Estimates for ideal, clean interfaces

formula, functional, remark, separation work [J m⁻²]
Pbcn W2C(101) on Immm Rb2PtS2(001), surrogate r2SCAN+rVV10, this method failed a lab check: work of separation, 1.44